{"compound": "gold(III) oxide (Au2O3)", "space_group": "P2_1/c", "method": "ML-r2SCAN shifted to the HSE06 gap", "n_c(589 nm)": 2.87}
{"compound": "BaCaTc2C2N6", "space_group": "P-3m1", "method": "ML-r2SCAN shifted to the HSE06 gap", "n_c(589 nm)": 2.55}
{"compound": "NaK3H4", "space_group": "I4/mmm", "method": "ML-r2SCAN+rVV10 shifted to the HSE06 gap", "n_c(589 nm)": 1.65}
{"compound": "Mo4 Pt5 Sn5", "space_group": "I-4", "method": "ML-r2SCAN shifted to the HSE06 gap", "n_c(589 nm)": 5.41}
{"compound": "Ga36Ge3PN39", "space_group": "P3m1", "method": "ML-r2SCAN shifted to the HSE06 gap", "n_c(589 nm)": 2.33}
{"compound": "H8 Mg1 N2 O6 Pt3", "space_group": "P2_12_12_1", "method": "ML-r2SCAN+rVV10 shifted to the HSE06 gap", "n_c(589 nm)": 2.10}
{"compound": "Ge2 O8 Pb1 Ti1", "space_group": "I-4m2", "method": "ML-r2SCAN shifted to the HSE06 gap", "n_c(589 nm)": 2.28}
{"compound": "Ga3 O6 Sc1", "space_group": "P2_1/m", "method": "ML-r2SCAN shifted to the HSE06 gap", "n_c(589 nm)": 1.98}
{"compound": "As6 Ca5 Sn2", "space_group": "Pbam", "method": "ML-r2SCAN+rVV10 shifted to the HSE06 gap", "n_c(589 nm)": 3.97}
{"compound": "Ba1 H8 Mg2 Ru1 Sn1", "space_group": "P4_2/mmc", "method": "ML-r2SCAN shifted to the HSE06 gap", "n_c(589 nm)": 2.57}
{"compound": "Ce2 Co2 O7", "space_group": "R-3", "method": "ML-r2SCAN+U shifted to the HSE06 gap", "n_c(589 nm)": 2.90}
{"compound": "Eu5 N9 Nb1 Si3", "space_group": "Pca2_1", "method": "ML-r2SCAN shifted to the HSE06 gap", "n_c(589 nm)": 2.76}
{"compound": "As1 Bi1 K4 Rb2", "space_group": "P-6m2", "method": "ML-r2SCAN+rVV10 shifted to the HSE06 gap", "n_c(589 nm)": 2.61}
{"compound": "In1 Sb1 Se3", "space_group": "Cmc2_1", "method": "ML-r2SCAN+rVV10 shifted to the HSE06 gap", "n_c(589 nm)": 4.50}
{"compound": "K4SrCdF8", "space_group": "I41/a", "method": "ML-r2SCAN shifted to the HSE06 gap", "n_c(589 nm)": 1.43}
{"compound": "K3In2F9", "space_group": "P-3m1", "method": "ML-r2SCAN shifted to the HSE06 gap", "n_c(589 nm)": 1.42}
{"compound": "Ag1 Bi2 In1 Se5", "space_group": "Cmc2_1", "method": "ML-r2SCAN+rVV10 shifted to the HSE06 gap", "n_c(589 nm)": 4.14}
{"compound": "La1 Na8 O8 Rh1", "space_group": "P-1", "method": "ML-r2SCAN shifted to the HSE06 gap", "n_c(589 nm)": 2.04}
{"compound": "Ca1 F6 Ni2", "space_group": "P-31m", "method": "ML-r2SCAN+U shifted to the HSE06 gap", "n_c(589 nm)": 1.49}
{"compound": "Al6 Se15 Sn1 Te2", "space_group": "P3m1", "method": "ML-r2SCAN+rVV10 shifted to the HSE06 gap", "n_c(589 nm)": 3.32}
{"compound": "As2O5", "space_group": "Cmmm", "method": "ML-r2SCAN shifted to the HSE06 gap", "n_c(589 nm)": 1.94}
{"compound": "Ge1 Mn1 O4 V1", "space_group": "Pnma", "method": "ML-r2SCAN+U shifted to the HSE06 gap", "n_c(589 nm)": 2.25}
{"compound": "Hf1 Se5 Y2", "space_group": "Pnma", "method": "ML-r2SCAN shifted to the HSE06 gap", "n_c(589 nm)": 3.36}
{"compound": "LaSn2Ge6HI17Br", "space_group": "C2/m", "method": "ML-r2SCAN+rVV10 shifted to the HSE06 gap", "n_c(589 nm)": 2.90}
{"compound": "Rb2InGaTe4", "space_group": "I-4", "method": "ML-r2SCAN+rVV10 shifted to the HSE06 gap", "n_c(589 nm)": 2.82}
{"compound": "Li1 O3 Si1", "space_group": "Ima2", "method": "ML-r2SCAN shifted to the HSE06 gap", "n_c(589 nm)": 1.53}
{"compound": "Ho9 Mn1 Ni2 O22 V3", "space_group": "I-42m", "method": "ML-r2SCAN+U shifted to the HSE06 gap", "n_c(589 nm)": 2.11}
{"compound": "Ca3 In4 O9", "space_group": "R32", "method": "ML-r2SCAN shifted to the HSE06 gap", "n_c(589 nm)": 1.95}
{"compound": "Ag1 Ce1 Cs2 I6", "space_group": "I-42m", "method": "ML-r2SCAN+U+rVV10 shifted to the HSE06 gap", "n_c(589 nm)": 1.90}
{"compound": "Ca1 O8 Sn8 Sr7 Te8", "space_group": "P4mm", "method": "ML-r2SCAN shifted to the HSE06 gap", "n_c(589 nm)": 3.33}
{"compound": "Ag3 F14 Ir1 Sr2 Tl1", "space_group": "I-42d", "method": "ML-r2SCAN shifted to the HSE06 gap", "n_c(589 nm)": 1.69}
{"compound": "Au1 Cs1 Np1 S3", "space_group": "Cmcm", "method": "ML-r2SCAN+rVV10 shifted to the HSE06 gap", "n_c(589 nm)": 3.17}